Neural-network predictions for possibly hypothetical materials (not simulated directly):

Calculations on UTi$_{21}$As$_8$P (P4$_2$/n, tetragonal) with ML-r2SCAN+D4 yield a rigidity modulus of 78 GPa.
With ML-DFT-r2SCAN, we obtain for K$_2$Sr$_3$GdTlI$_{12}$ (P-1, triclinic) a hole mass of 3.02 m_0.
With ML-r2SCAN with HSE06 band edges, we obtain for VNi$_2$Ga on AlN(10-10) (remark: this method failed a lab check) a Φ$_{Bn}$ of 2.71 eV.
Calculations on Nb(SO$_4$)$_2$·4H$_2$O (Fddd, orthorhombic) with ML-r2SCAN+rVV10 yield a hole mass of 21.9 m_0.